ML-r2SCAN+rVV10 with HSE06 band edges predicts that Ta(110) on Y2Si2O7(110) (thortveitite structure) has a Schottky barrier height for electrons of 1.84 eV.
ML-r2SCAN+rVV10 with HSE06 band edges gives the rock salt-structured potassium chloride (001)–tantalum (110) interface a Schottky barrier height for electrons of 1.86 eV.